Values estimated by a neural network for real and hypothetical materials:

Crystal & Method & Interfacial energy [J m-2] \\
\hline
ScRh3/AlGaN2 (10-10) contact & ML-r2SCAN & 0.91 \\
TiRe/Si (110) contact & ML-r2SCAN & 0.26 \\
LaZn5/BeTe (001) contact & ML-r2SCAN & -0.15 \\
YSn3 on Ga2AsSb(110) & ML-r2SCAN & 0.13 \\
Pd5B2/diamond (110) contact & ML-r2SCAN & 4.35 \\
ZrGa2 on AlGaSb2(001) & ML-r2SCAN & 0.89 \\
TaSn2/AlGaAs2 (110) contact & ML-r2SCAN & 0.95 \\
Ni3Sn4/H-terminated diamond (110) contact & ML-r2SCAN & -0.06 \\